ML-r²SCAN gives Zr$_6$OI$_2$(103) [#58] a surface energy per unit area of 0.96 J/m^2.
ML-r²SCAN gives La2LuAl8Ge6Ru [Pmm2] a ρ(300 K) of 39.5 micro-ohm cm.
ML-r2SCAN+rVV10 predicts that an isolated Au solute atom in antimony [#166] has a heat of solution ΔH$_{sol}$ from the pure element of 0.64 eV.
ML-r²SCAN gives SiO$_2$/HfO$_2$ (amorphous, oxide dipole layer with Ho/W = 50/50) (remark: a learned potential made the glass; this method failed a lab check; the HfO2 is largely crystalline) a threshold voltage shift of -0.187 V.
an ML model of a learned potential predicts that amorphous Ge18As17Sc14Se51 has a density (d) of 4.29 g cm⁻³.
ML-r2SCAN+rVV10 with HSE06 band edges gives I4mm BaSrTi2O6(100) [perovskite (110)] on P63mc AlN(11-20) a valence band step from AlN to BaSrTi$_2$O$_6$ of -1.13 eV.
ML-r2SCAN+rVV10 with HSE06 band edges predicts that F-43m InP(110) on Amm2 SrTiO3(100), fit 2 has a valence band step from SrTiO$_3$ to InP of 2.15 eV.
ML-r2SCAN+U gives NaTl2CrF6 [Fm-3m] an electron effective mass m* of 0.86 m_e.
ML-r2SCAN with HSE06 band edges gives Ru replacing N in ordered Sc$_{0.5}$Al$_{0.5}$N [#26] (remark: further charges may be stable) a (0/+) donor level above the valence band of 1.84 eV.
ML-r²SCAN predicts that non-crystalline 70SnO$_2$·23GeO$_2$·7ZnO (remark: a learned potential made the glass) has a static relative permittivity of 13.4.
ML-r2SCAN+U predicts that Fr8Mo3O12(AsO4) [P21] has a bulk modulus B of 21.7 GPa.
ML-HSE06 gives Sb on Se's site in Se [P3121] (remark: further charges may be stable) a (-/0) acceptor level above the valence band of 0.56 eV.
ML-r²SCAN gives SrCoRhAs(110) [#216] a workfunction of 2.86 eV.
ML-r2SCAN on a learned potential's paths predicts that Ag vacancy migration in Ni$_3$Ag$_5$ [#65] (path: the easiest) has a migration energy barrier of 0.49 eV.
ML-r²SCAN gives SrTi$_4$Si$_3$(102) [#123] a workfunction of 3.55 eV.
ML-HSE06 with spin–orbit coupling gives the GaAs$_{0.375}$Sb$_{0.625}$/In$_{0.375}$Ga$_{0.625}$As$_{0.4375}$P$_{0.5625}$ heterojunction grown on ZnSe$_{0.1875}$Te$_{0.8125}$(110) (remark: this method failed a lab check) a conduction band step from GaAs$_{0.375}$Sb$_{0.625}$ to In$_{0.375}$Ga$_{0.625}$As$_{0.4375}$P$_{0.5625}$ of -0.40 eV.
ML-DD-RSH-CAM predicts that Na on Sr's site in SrLaAgSe2S [Cmcm] (remark: further charges may be stable) has a (0/+) donor level above the valence band of 0.17 eV.
ML-r2SCAN+rVV10 with HSE06 band edges gives the sodium hydride (100) (Fm$\bar{3}$m)/Cu$_2$CdSiS$_4$(010) (Pmn2$_1$) interface a valence band step from Cu$_2$CdSiS$_4$ to NaH of -0.34 eV.
ML-HSE06 on a learned potential's paths predicts that O migration by the vacancy mechanism in SiO2 [P42/mnm] (charge: -2, path: the easiest) has a migration energy barrier of 2.11 eV.
ML-r²SCAN gives crystalline NiZr on top of amorphous hafnium silicate (remark: a learned potential made the glass) an unrelaxed interfacial separation energy per unit area of 2.70 J/m^2.
ML-r2SCAN+rVV10 predicts that Cs$_4$Rb$_2$YO$_8$(110) [#141] has a workfunction of 3.33 eV.
an ML model of a learned potential gives non-crystalline Al$_{13}$Ge$_{26}$Sb$_8$Te$_{18}$S$_{35}$ a density (d) of 4.03 g cm⁻³.
ML-r2SCAN, with HSE06's ε∞ gives La8Zr3SiO20 [Pna21] a static relative permittivity of 24.2.
ML-r²SCAN gives Li$_2$Zn$_7$SiP$_8$ [#47] an estimated energy gap of 0.33 eV.